Estimates, from a fitted model

# ML-estimated lattice constant c [Å]; ML-estimated enthalpy of formation from the elements [eV atom⁻¹]
HoAlCo4 (P6/mmm): 3.883 -0.35
SnCrP (P-62m): 6.18 -0.27
Ti0.8Al0.2 (P6_3/mmc, no. 194): 5.17 -0.19
Sr3LiRhO6 (R-3c): 12.60 -2.39
GaPdO2 (R-3m, no. 166): 17.07 -1.47
Ba2InRuS6 (P-3m1, no. 164): 9.85 -1.29
Rb5AgH6Se27 (P31c, no. 159): 8.45 -0.29
LaPdGaN (P4/nmm, no. 129): 9.02 -1.04
Ce3Fe2N6 (P6_3/m, no. 176): 8.10 -1.24
Al0.826In0.1275Lu0.0425P0.004O (P6_3mc, no. 186): 14.01 -2.83
NdMoGe (P4/nmm, no. 129): 7.94 -0.57
Ta2Sb (I4/mmm, no. 139): 9.61 -0.18
GeAg6CrO8 (I4_1/amd, no. 141): 10.46 -0.86
Ti2GaSbPd2 (I-42d, no. 122): 9.34 -0.68
SiLaPr (I4/mmm): 14.96 -0.66
RbMoF6 (R-3, no. 148): 9.18 -2.77
PrMnN (P4/nmm, no. 129): 7.52 -1.07
Ba3S2O9 (R-3c): 14.21 -2.66
TbIO (P4/nmm, no. 129): 9.47 -3.00
Li3LaSb2 (P-3m1, no. 164): 7.39 -0.95
Zr10CrAs5 (I4/mcm): 6.30 -0.97
La3N6Zr2 (I4/mmm, no. 139): 21.14 -1.73
Y2Lu (P6_3/mmc, no. 194): 7.87 -0.10
SGaCo (P6_3mc, no. 186): 8.05 -0.65
ZrNbCuAs (P4/nmm): 8.38 -0.71
SrRu0.91Mn0.09O3 (I4/mcm, no. 140): 10.78 -2.12
EuLiGe (P6_3/mmc, no. 194): 7.71 -0.69
Zn0.94Na0.06O (P6_3mc, no. 186): 7.31 -1.80
CdGaSbS (R3m, no. 160): 22.99 -0.46
Nb1.088Pt0.04Se2 (R3m, no. 160): 20.41 -0.98
Gd5Sn3I (P6_3/mcm, no. 193): 7.23 -1.00
LaPrGe (I4/mmm, no. 139): 14.60 -0.77